KRhPaS$_3$ [Cmcm, orthorhombic] / ML-r²SCAN / plasma frequency 1.7 eV
Cu$_2$Au$_6$Al [Fmmm, orthorhombic], (010) facet / ML-r²SCAN / work function Φ 4.9 eV
Ag$_2$CrCl$_3$F [Cmmm, orthorhombic] / ML-r2SCAN+U+rVV10 / effective mass of holes 2.1 m_e
MgZnSbAsO$_7$ [P6$_3$mc, hexagonal] / ML-r²SCAN / ε$_{elec}$ from r2SCAN 3.8
PbGeTe$_2$ [R$\bar{3}$m, rhombohedral] / ML-HSE / optical permittivity ε$_{opt}$ 29
Y$_2$In$_9$Ag$_7$Bi$_2$Sb$_6$Se$_{14}$ [P1, triclinic] / ML-r2SCAN and r2SCAN+rVV10 / total (electronic + ionic) dielectric constant 17
GaAs/GaP heterojunction, (001) orientation, at the in-plane lattice constant of GaAs / ML-HSE06 + spin-orbit coupling (remark: this method failed a lab check) / CBO (GaP − GaAs) 0.0 eV
Tl$_2$Cu$_2$SnTe$_4$ [Fmm2, orthorhombic] / ML-r2SCAN+rVV10 / formation energy from the elements -0.2 eV/atom
CuRhO$_2$ [R$\bar{3}$m, rhombohedral], Zn$_\text{Cu}$ center / ML-HSE (remark: further charges may be stable) / transition level ε(+/0) measured from the VBM 2.0 eV
Y$_3$In$_5$O$_{12}$ [Ia$\bar{3}$d, cubic], (310) facet, from the bulk band edges / ML-HSE / ionization potential (IP) 7.1 eV
YZr$_3$ [C2/m, monoclinic] / ML-r²SCAN / G-modulus 37 GPa
Pt$_5$Ga$_3$/GaN(0001) Schottky junction / ML-r²SCAN / interfacial energy 1.1 J m⁻²